# Neural-network predictions for materials that may not exist (not simulated directly)

Task: estimate the ML model of a dielectric-dependent hybrid + spin-orbit coupling result for a Ba0.5Sr0.5Zr0.5Ti0.5O3/BaxSr1−xHfO3 (x = 0.5) heterostructure grown on NdScO3(001) (remark: this method failed a lab check).
Answer: VBM of Ba0.5Sr0.5Zr0.5Ti0.5O3 relative to Ba0.5Sr0.5HfO3 0.3 eV

Task: estimate the ML-r²SCAN+rVV10 result for V_Se (q = 0) in CsAcCdSe3 (Cmcm, orthorhombic) (in the selenium-rich limit).
Answer: E_form 3.0 eV

Task: estimate the ML-r²SCAN+rVV10 result for Rb3La2PrTe6 (C2/m, monoclinic).
Answer: effective mass of electrons 0.6 m0

Task: estimate the ML-r²SCAN+rVV10 result for the (0001) NaAcTeSe surface (R3m, rhombohedral) (from the bulk band edges).
Answer: ionization potential (IP) 3.8 eV

Task: estimate the ML-r²SCAN+rVV10 result for BiSbSe4 (P1).
Answer: effective mass (holes) 0.8 m0

Task: estimate the ML-HSE06 + spin-orbit coupling result for an AlxGa1−xSb (x = 0.75)/Si1−xGex (x = 0.6875) heterostructure grown on InP(001) (remark: this method failed a lab check).
Answer: CBM of Si0.3125Ge0.6875 relative to Al0.75Ga0.25Sb -0.6 eV

Task: estimate the ML-DFT-r2SCAN result for V3Ir on 6H-SiC(000-1).
Answer: specific interfacial energy 2.1 J/m2

Q: What does an ML model of the study of a defect (r²SCAN, against HSE06's band edges) give for Al_i in BiNbO4 (Pnna, orthorhombic) (remark: further charges may be stable)?
A: The defect formation energy at mid-gap under the most favorable growth conditions is -0.1 eV.

Task: estimate the ML-r²SCAN+rVV10 with HSE06 band edges result for trigonal NiTe2(0001) on a tetragonal CaMoO4(101) substrate (remark: this method failed a lab check).
Answer: n-type SBH 2.4 eV

Q: What does ML-DFT-r2SCAN give for Ru7RhSi8 (Pm-3m, cubic)?
A: The bulk elastic modulus is 281 GPa.

Task: estimate the ML-DFT-HSE06 result for O_Ge in Gd2GeO5 (P21/c, monoclinic) (remark: further charges may be stable).
Answer: (0/1-) acceptor level above the valence band 2.5 eV

Q: What does ML-DFT-r2SCAN give for Sc6NbAl3 (P21/m, monoclinic)?
A: The formation energy from the elements is -0.3 eV/atom.

Q: What does an ML model of a learned potential give for amorphous La-doped SiO2 (16 cation % La)?
A: The mass density is 2.8 g/cm^3.

Task: estimate the ML-r²SCAN+rVV10 result for the (120) LiSbBr4 surface (P2/c, monoclinic).
Answer: specific surface energy 0.2 J/m2

Task: estimate the ML-r²SCAN on a learned potential's paths result for Ni migration by the vacancy mechanism in Rb2NiSe3 (C2/c) (charge: 2, path: the easiest).
Answer: diffusion energy barrier 1.0 eV

Q: What does ML-DFT-r2SCAN give for the (010) wurtzite-derived Zn2PN3 surface?
A: The ionization potential (IP) is 5.6 eV.

Task: estimate the ML-r²SCAN+rVV10 with HSE06 band edges result for loellingite FeAs2(001) deposited on orthorhombic GeS(001).
Answer: VBM of FeAs2 relative to GeS -0.1 eV

Q: What does ML-DFT-r2SCAN give for amorphous SiO2/HfO2 with an oxide layer of 50% Ag and 50% V (remark: a learned potential made the glass; this method failed a lab check; the HfO2 is largely crystalline)?
A: The ΔV_T is -0.62 V.

Task: estimate the ML model of a dielectric-dependent hybrid + spin-orbit coupling result for PbHfO3/La0.5Bi0.5Al0.25Lu0.75O3 on BaSn0.25Ti0.75O3(001) (remark: this method failed a lab check).
Answer: VBM of PbHfO3 relative to La0.5Bi0.5Al0.25Lu0.75O3 -0.2 eV

Task: estimate the ML-DFT-r2SCAN result for HfNi2Ga on GaN(10-10).
Answer: specific interfacial energy 0.7 J/m2

Q: What does ML-r²SCAN+D4 give for NaMnTeO6 (C2/c)?
A: The static k value is 10.

Q: What does ML-DFT-r2SCAN give for the (10-10) MnNiSc2O6 surface (P31m, trigonal)?
A: The specific surface energy is 1.5 J/m2.

Q: What does ML-r²SCAN+U and HSE06 give for Fe4Ni2O9 (P-3c1, trigonal)?
A: The high-frequency dielectric constant ε_∞ is 9.

Task: estimate the ML-DFT (LDA) result for the (001) surface of Sr3Ge2P2 (P21/m).
Answer: specific surface energy 0.6 J/m2

Q: What does ML-r²SCAN+rVV10 give for Ge6H6BrHgNO3 (P-1, triclinic)?
A: The effective mass of electrons is 0.9 m0.

Q: What does ML-DFT-r2SCAN give for NiSi (P213)?
A: The bulk resistivity at room temperature is 39 μΩ·cm.

Task: estimate the ML-DFT-r2SCAN result for Ga10Co2Cu3O20 (P4/nnc, tetragonal) (remark: without LO-TO splitting).
Answer: highest Γ-point phonon frequency 744 cm⁻¹

Task: estimate the ML-r²SCAN with HSE06 band edges result for ZrIr2 on α-Ga2O3(0001) (remark: this method failed a lab check).
Answer: n-type SBH 0.3 eV

Q: What does ML-r²SCAN with HSE06 band edges give for CrP2 on AlGaN2(0001) (remark: this method failed a lab check)?
A: The n-type SBH is 1.5 eV.

Task: estimate the ML-DFT-r2SCAN result for Ba3ZrGa2TeO11 (P-1, triclinic) (remark: without LO-TO splitting).
Answer: highest Γ-point phonon frequency 782 cm⁻¹

Q: What does ML-DFT-r2SCAN give for a dilute solid solution of germanium in Al?
A: The E_sol relative to the pure solute element is 0.7 eV.

Q: What does ML-r²SCAN+rVV10 on a learned potential's paths give for V_Cd migration in CdGaPSe (R3m, rhombohedral) (ion charge: 2, path: the easiest)?
A: The diffusion energy barrier is 0.7 eV.